Estimates for ideal, clean interfaces

crystal	theory	separation work [J m⁻²]
hexagonal TaSi2 (10-10) on a B2 NdCd (110) substrate	ML-estimated r²SCAN+rVV10	2.8